None of the values below was calculated or measured; each is a machine-learned estimate of what the named method would yield. Some random noise has been added.

Estimated r2SCAN+rVV10 predicts the work of separation (relaxed separated slabs minus the joined interface, per unit area, with the impurity on its preferred side) for Bi(0001) in contact with Ti-terminated TiB$_2$(0001) (aluminium diboride type) across an interface containing fluorine at 1.71 monolayer coverage (remark: this method has passed no lab check, and failed one on pairs that react) to be 0.42 J/m2.
The table lists the estimated DFT-HSE06 binding energy (neutral defects, energy released on pairing) for the V$_{S}$–Zn$_{i}$ complex in cubic ZnS as 3.2 eV.
With exchange and correlation described by estimated DFT-r2SCAN, the work of separation for ZrO$_2$(101) (tetragonal zirconia structure) coated with Ni(001), with 9.9 nitrogen atoms per square nanometre at the boundary (remark: not checked against measurements) is about 0.3 J/m2.
Estimated DFT-HSE06 binding energy (positive if they attract) (between neutral defects) for the In_{Si}–Ta_{Si} complex in diamond cubic Si: 1.9 eV.
For P on O's site next to interstitial Fe in theta-Al2O3 (C2/m), estimated DFT-HSE06 gives the E_bind for neutral pair from neutral constituents (energy released on pairing) as 5.0 eV.
For Y$_2$SiO$_5$(001) (X2 oxyorthosilicate type) covered first with 0.62 ML of sulfur and then with Ni(001) (remark: this method failed a lab check: a work of adhesion's change between two substrates), estimated r2SCAN+rVV10 gives the relaxed adhesion energy (work per area to split the interface, minimized over which surface keeps the impurity) as about 0.5 J/m2.
The short answer is that the estimated DFT-HSE06 binding energy (neutral pair from neutral constituents, energy cost of separating the pair) for the $\mathrm{V_{Al}}$-$\mathrm{As_{N}}$ associate in AlN is about 4.92 eV.
The table lists the estimated DFT-r2SCAN minimum segregation energy (interface minus semiconductor interior, at the most favourable site) for vanadium at an interstitial site where Ni (fcc) meets Si(001) (remark: an idealized interface) as -2.54 eV.
For the Al_i defect at an interface site in the Au (fcc)/Si(111) stack (remark: an idealized interface), the segregation energy (energy change on moving the dopant from inside the semiconductor to its most stable interface site) at the estimated DFT-r2SCAN level of theory is -3.5 eV.
We report the estimated DFT-r2SCAN segregation energy (negative when the best interface site is more stable than a site inside the semiconductor) for the Ag_i defect at the interface that Si(110) forms with LaSn$_3$ (remark: an idealized interface) as -3.6 eV.
We report the estimated DFT-HSE06 binding energy E_b (neutral defects, isolated defects minus complex) for a substitutional Bi impurity adjacent to a substitutional Y impurity in diamond cubic silicon as 2.3 eV.
For the Fe interstitial paired with the Mn interstitial in o-HfO$_2$ (Pca2$_1$), we find the estimated DFT-HSE06 complex binding energy (energy released on pairing) for neutral pair from neutral constituents to be 0.7 eV.
This section concerns the interface between In(101) and HfN(001) (rock salt type) containing 8.9 sulfur atoms per square nanometre (remark: not checked against measurements), whose relaxed separation work in estimated DFT-r2SCAN is 1.0 J/m2.
Using estimated DFT-HSE06, we find that the binding energy (neutral defects, energy released on pairing) for Zr in an interstitial position neighboring Ga incorporated on the Ge sublattice (Zr_i–Ga_Ge) in zinc-blende Si0.5Ge0.5 (an ordered alloy) is 1.5 eV.
The value we adopt for the estimated DFT-r2SCAN work of separation after relaxation of Li(110) on B-terminated TiB$_2$(0001) (aluminium diboride type) with oxygen impurities at 1.3e15 cm⁻² between them (remark: not checked against measurements) is 0.77 J/m2.
